Hf3PtTc2 (P4/mmm, tetragonal) by ML-r²SCAN -> cohesive energy 7.03 eV/atom
LuRu2Ge2 (I4/mmm, tetragonal) by ML-r²SCAN -> cohesive energy 5.63 eV/atom